A fitted model's guesses for possibly hypothetical materials

Calculations on substitutional yttrium on the calcium site in orthorhombic Ca$_2$ZrO$_4$ (#55) (in the growth environment that most promotes this defect) with ML-r2SCAN with HSE06 band edges (remark: further charges may be stable) yield a formation energy (E$_F$ = E$_g$/2) of -1.58 eV.

Calculations on substitutional fluorine on the sulfur site in monoclinic SrAl$_2$S$_4$ (#14) (in the growth environment that most promotes this defect) with ML-r2SCAN with HSE06 band edges (remark: further charges may be stable) yield a formation energy (E$_F$ = E$_g$/2) of 0.93 eV.

With ML-r2SCAN with HSE06 band edges, we obtain for antisite potassium on the zinc sublattice in orthorhombic K$_2$ZnO(O$_2$) (#36) (in the growth environment that most promotes this defect) (remark: further charges may be stable) a formation energy (E$_F$ = E$_g$/2) of 1.47 eV.

With ML-r2SCAN with HSE06 band edges, we obtain for F on O's site in Sc2Si2O7 (Fd-3m) (in the growth that favours it most) (remark: further charges may be stable) a formation energy (E$_F$ = E$_g$/2) of -0.23 eV.

Calculations on substitutional niobium on the titanium site in orthorhombic TiSnO$_4$ (#65) with an ML model of the study of a defect (r2SCAN, against HSE06's band edges) (remark: further charges may be stable) yield a formation energy of the defect with the Fermi level at mid-gap, under growth conditions that favour it of -0.52 eV.

With ML-r2SCAN with HSE06 band edges, we obtain for Mo on V's site in AlVO4 (P-1) (in the growth that favours it most) (remark: further charges may be stable) a formation energy (E$_F$ = E$_g$/2) of -0.40 eV.

With ML-r2SCAN with HSE06 band edges, we obtain for substitutional antimony on the tellurium site in rhombohedral BaV$_2$Ni$_3$TeO$_{12}$ (#160) (in the growth environment that most promotes this defect) (remark: further charges may be stable) a formation energy (E$_F$ = E$_g$/2) of 0.58 eV.

Calculations on interstitial O in Y2HfO5 (C2/m) (in the growth that favours it most) with ML-r2SCAN with HSE06 band edges (remark: further charges may be stable) yield a formation energy (E$_F$ = E$_g$/2) of 0.30 eV.

Calculations on C on As's site in GaAs (P63mc) (in the growth that favours it most) with ML-r2SCAN with HSE06 band edges (remark: further charges may be stable) yield a formation energy (E$_F$ = E$_g$/2) of 1.36 eV.

With ML-r2SCAN with HSE06 band edges, we obtain for the oxygen self-interstitial in tetragonal CuSbOS (#129) (in the growth environment that most promotes this defect) (remark: further charges may be stable) a formation energy (E$_F$ = E$_g$/2) of 1.15 eV.

With an ML model of the study of a defect (r2SCAN, against HSE06's band edges, with one trapped carrier's self-interaction removed), we obtain for substitutional lithium on the hafnium site in tetragonal Sr$_2$HfO$_4$ (#138) (remark: further charges may be stable) a formation energy of the defect with the Fermi level at mid-gap, under growth conditions that favour it of 0.29 eV.

With ML-r2SCAN+rVV10 with HSE06 band edges, we obtain for substitutional aluminum on the silicon site in orthorhombic SiS$_2$ (#72) (in the growth environment that most promotes this defect) (remark: further charges may be stable) a formation energy (E$_F$ = E$_g$/2) of 0.22 eV.

Calculations on a missing selenium atom in tetragonal CuZnGaSe$_3$ (#122) (in the growth environment that most promotes this defect) with ML-r2SCAN+rVV10 with HSE06 band edges (remark: further charges may be stable) yield a formation energy (E$_F$ = E$_g$/2) of 2.20 eV.

With ML-r2SCAN with HSE06 band edges, we obtain for substitutional tin on the bismuth site in mullite-type Bi$_2$Al$_4$O$_9$ (in the growth environment that most promotes this defect) (remark: further charges may be stable) a formation energy (E$_F$ = E$_g$/2) of 1.52 eV.

Calculations on interstitial silver in trigonal Bi$_4$SiSe$_7$ (#164) with an ML model of the study of a defect (r2SCAN+rVV10, against HSE06's band edges) (remark: further charges may be stable) yield a formation energy of the defect with the Fermi level at mid-gap, under growth conditions that favour it of -0.06 eV.

With ML-r2SCAN with HSE06 band edges, we obtain for substitutional antimony on the selenium site in cubic Zn$_3$BeSe$_4$ (#215) (in the growth environment that most promotes this defect) (remark: further charges may be stable) a formation energy (E$_F$ = E$_g$/2) of 1.13 eV.